LuIn2IrO8 in Cmmm / ML-r2SCAN / me* 5.6 m0
BaCu2(TeO3)2Br2 in P21 / ML-r2SCAN / me* 6.0 m0
ordered K0.5Li0.5CuF3 in R-3 / ML-r2SCAN / me* 21.2 m0
GaSbO4 (gallium antimonate) in P2/c / ML-r2SCAN / me* 0.252 m0
Mn2SiS4 in Pnma / ML-r²SCAN+rVV10 / me* 1.12 m0
SrZnO2 (strontium zinc oxide) in R-3m / ML-r2SCAN / me* 0.47 m0
Rb2Na2TeO5 in C2/c / ML-r²SCAN, without spin-orbit coupling, over all directions / me* 0.47 m0
O2H6P2S6 in P-31m / ML-r²SCAN+rVV10 / me* 0.92 m0
SrTiV2O8 in C2/c / ML-r2SCAN / me* 1.71 m0
K2Na2Li2UO6 in P-4 / ML-r2SCAN / me* 35 m0
Na5Pr4Hf4O16F in I-4 / ML-r2SCAN / me* 0.68 m0
Sr4NbVCrO12 in P-1 / ML-r2SCAN / me* 10.3 m0
PbCu2Ge2O7 in Cmcm / ML-r²SCAN+U / me* 5.0 m0
Mg25Al2O28 in C2/m / ML-r2SCAN / me* 0.38 m0
CH4BiSnF7 in Pmna / ML-r2SCAN / me* 1.33 m0
ordered Na0.5Li0.5VO3 in P21 / ML-HSE06 with spin-orbit coupling where it matters, over all directions / me* 7.5 m0
C14H18As4O4S2 in P-1 / ML-r²SCAN+rVV10 / me* 2.8 m0
Sc2Co2C3N8 in P-1 / ML-r2SCAN / me* 2.41 m0
InSrF3 in Cm / ML-r²SCAN+rVV10 / me* 0.69 m0
RbKSnSe2S in C2/m / ML-r²SCAN+rVV10 / me* 0.49 m0
K2Co2(C2O4)3·2H2O in P21/c / ML-r²SCAN+U+rVV10 / me* 18.1 m0
Nb2Sb3I5O25 in C2 / ML-r²SCAN+rVV10 / me* 1.78 m0
Ba3In2O5F2 in I4/mmm / ML-r²SCAN+rVV10, without spin-orbit coupling, over all directions / me* 0.37 m0
Ra2Tb2Cu2Ti2O11 in P4/mmm / ML-r2SCAN / me* 1.01 m0